{"formula": "BaSb2O4", "sg": "Pbcm", "xc": "ML-DFT (r2SCAN)", "r2SCAN gap without the coupling [eV]": 3.25}
{"formula": "Na8ZnHg3Ge4Te8Se8", "sg": "P1", "xc": "ML-DFT (r2SCAN)", "r2SCAN gap without the coupling [eV]": 1.38}